Calculated results with some random noise added

Q: What does approximate DFT-HSE06 give for a defect pair of substitutional Si on the Hf site and substitutional N on the O site (Si_Hf–N_O) in monoclinic hafnium dioxide (remark: N_O–Si_Hf(+5) can rearrange into a lower defect; N_O–Si_Hf(+4) has rearranged away from the named sites)?
A: The trap level Et − Ev (+5/+4) is 0.07 eV.

Task: estimate the approximate DFT-HSE06 result for Ge on Si's site next to a vacancy of N in beta-Si3N4 (space group P63/m).
Answer: trap level Et − Ev (0/-1) 3.07 eV